Learned estimates of DFT results for known or invented materials (not simulated directly).

Y2Pt3Pd (R-3m) | ML-r²SCAN | resistivity ρ at 300 K 36.2 μΩ cm
VAu2 on a ZnO(0001) substrate | ML-r²SCAN with HSE06 band edges (remark: this method failed a lab check) | Schottky barrier to the conduction band -0.59 eV